Estimates for ideal, clean interfaces

estimated r2SCAN+rVV10 predicts that hexagonal tungsten diselenide (0001) with a hexagonal Pt₂B(0001) overlayer (remark: this method failed a lab check: work of separation) has a work of separation of 0.75 J/m².